At the ML-r²SCAN+rVV10 on a learned potential's paths level, Se migration by the interstitial mechanism in WSnSe4 (space group P-6m2) (path: the easiest) shows a migration energy barrier of 0.34 eV. According to ML-DFT (r2SCAN), Nb3OsC2N2 (space group P6322) has an estimated energy gap of 0.00 eV. At the ML-DFT (r2SCAN) level, ZrScNb2Si2(310) (space group Ima2) shows a work function of 3.81 eV. According to ML-hybrid DFT (HSE06), ordered Mg0.9375Cd0.0625Se0.5S0.5 (space group Pbcn) has an estimated energy gap of 3.24 eV. At the ML-r²SCAN+rVV10 level, the VP(10-10)/BaZrO3(100) interface, fit 2 (remark: this method failed a lab check) shows a work of separation of 0.85 J m-2. At the ML-DFT (r2SCAN) level, Li2BiSbO6 (space group Pnn2) shows a me* of 0.49 m_e. At the ML-r²SCAN with HSE06's shift level, amorphous Hf0.75P0.21Mg0.04O2.06 (remark: a learned potential made the glass; this method failed a lab check) shows an estimated Tauc-plot optical bandgap of 5.74 eV. According to ML-r²SCAN with HSE06 band edges, Ti on the Al site in Ba3AlF9 (space group Pnma) (growth conditions most conducive to defect formation) (remark: further charges may be stable) has a ΔHf (EF = E_VBM + Eg/2) of -0.02 eV.